# Output of a DFT surrogate for possibly hypothetical materials (not simulated directly)

We ran ML-HSE06 on Na3FeCo2Sn2Pd4O18 (space group No. 9) and found that its estimated band gap is 2.66 eV.

We ran ML-DD-r2SCANH with spin-orbit coupling on BaSr2Y2HfS8 (space group C2/m) and found that its estimated band gap is 3.01 eV.

When Ba2Mg3H10 (space group No. 12) is calculated with ML-G0W0 with spin-orbit coupling, the estimated band gap is 4.82 eV.

We ran ML-HSE06 on CsMn2H2Ge3BO11 (space group P-1) and found that its estimated band gap is 3.76 eV.

When Mn(SO4)F (space group No. 2) is calculated with ML-HSE06, the estimated band gap is 2.84 eV.

We ran ML-HSE06 on BaSiN2 (space group P21/c) and found that its estimated band gap is 3.80 eV.

We ran ML-HSE06 on FrK2PaSnF10 (space group P-1) and found that its estimated band gap is 4.33 eV.

We ran ML-HSE06 on Si15TcTe8As8 (space group No. 1) and found that its estimated band gap is 0.96 eV.

We ran ML-HSE06 on Ca2GdMg2Ge2O8(AsO4) (space group No. 142) and found that its estimated band gap is 4.85 eV.

When CuBrF (space group No. 8) is calculated with ML-HSE06, the estimated band gap is 2.70 eV.

When Sc(OH)2Cl (space group P21/m) is calculated with ML-HSE06, the estimated band gap is 5.39 eV.

We ran ML-G0W0 with spin-orbit coupling on SbAl(CuO3)2 (space group I212121) and found that its estimated band gap is 3.13 eV.

When MgTiAs2O8 (space group Pc) is calculated with ML-HSE06, the estimated band gap is 4.30 eV.

We ran ML-HSE06 on Rb2BaTe2 (space group No. 187) and found that its estimated band gap is 2.55 eV.

We ran ML-HSE06 on CaCo(SO4)2 (space group P-6) and found that its estimated band gap is 4.93 eV.

When BaMg2O3 (space group Immm) is calculated with ML-GW (G0W0@r2SCAN), the estimated band gap is 5.66 eV.